# ML estimates for known or invented materials

Calculations on ScIn$_2$Zn$_2$Sn (P$\bar{3}$m1) with ML-r²SCAN yield a ħω of the lowest plasmon of 12.7 eV. Calculations on Lu$_2$NiSiC (P4/mmm) with ML-r²SCAN yield a ħω of the lowest plasmon of 16.5 eV. Calculations on Y₆ReSe₂ (P-62m, No. 189) with ML-r²SCAN+rVV10 yield a ħω of the lowest plasmon of 14.8 eV. Calculations on Pd2TiSn (Fm-3m) with ML-r²SCAN yield a ħω of the lowest plasmon of 13.2 eV. With ML-r²SCAN, we obtain for Ce$_3$Co$_3$NiPt$_3$Rh$_3$ (F$\bar{4}$3m) a ħω of the lowest plasmon of 11.4 eV. With ML-r²SCAN, we obtain for Ta$_3$Nb$_4$Mo (P4/mmm) a ħω of the lowest plasmon of 12.9 eV. Calculations on Mo$_2$Fe$_3$Ga (P6$_3$/mmc) with ML-r²SCAN yield a ħω of the lowest plasmon of 19.2 eV. Calculations on Hf2Ti4In4IrRu (Cm) with ML-r²SCAN yield a ħω of the lowest plasmon of 14.4 eV.